Properties predicted by machine learning for possibly hypothetical materials (not calculations)

When the (110) surface of SrSbO2Cl [Cmcm] (from the bulk band edges) is calculated with ML-r²SCAN, the electron affinity (EA) is 1.37 eV.
We ran ML-r²SCAN+rVV10 on cubic MgSe (331) [Fm-3m] (from the bulk band edges) and found that its electron affinity (EA) is 3.19 eV.
We ran ML-HSE06 on rhombohedral CaSr2C6O6N6 (01-12) [R-3] (from the bulk band edges) and found that its electron affinity (EA) is 1.36 eV.
When tetragonal BeMgS2 (102) [I-42d] (from the bulk band edges) is calculated with ML-r²SCAN+rVV10, the electron affinity (EA) is 2.96 eV.
We ran ML-r²SCAN on monoclinic CaSb2ScO6 (011) [C2/c] (from the bulk band edges) and found that its electron affinity (EA) is 3.54 eV.
When monoclinic La2Sr2O5 (100) [C2/m] (from the bulk band edges) is calculated with ML-r²SCAN, the electron affinity (EA) is 0.37 eV.
When the (100) surface of LaZn3As3 [Pnma] (from the bulk band edges) is calculated with ML-HSE06, the electron affinity (EA) is 3.74 eV.
We ran ML-r²SCAN on tetragonal HfZr3O8 (112) [I-42m] (from the bulk band edges) and found that its electron affinity (EA) is 2.94 eV.
When tetragonal Mg29O28 (101) [P4/mmm] (from the bulk band edges) is calculated with ML-r²SCAN+U, the electron affinity (EA) is 1.24 eV.
We ran ML-r²SCAN+U on monoclinic V2YO4 (010) [P21/c] (from the bulk band edges) and found that its electron affinity (EA) is 2.97 eV.
When the (20-1) surface of Si6B2Sb3As [C2/m] (from the bulk band edges) is calculated with ML-HSE06, the electron affinity (EA) is 4.21 eV.
We ran ML-r²SCAN+rVV10 on orthorhombic K2B2SnS4 (010) [Fddd] (from the bulk band edges) and found that its electron affinity (EA) is 2.65 eV.